- CrNbCP in R3m: ML-r2SCAN meta-GGA reflectance trough wavelength 464 nm